Estimated by a model fitted to DFT

| Crystal | Case | Theory | Remark | Acceptor level (0/-) above E_v [eV] |
|---|---|---|---|---|
| monoclinic HfO2 | complex of a N substitutional on O and a vanadium interstitial defect | ML-predicted hybrid DFT (HSE06) | shallow levels aren't counted | 4.5 |
| 4H-SiC | Au–Mg complex (Au(Si)–Mg(Si)) | ML-hybrid DFT (HSE06) | shallow levels aren't counted | 0.71 |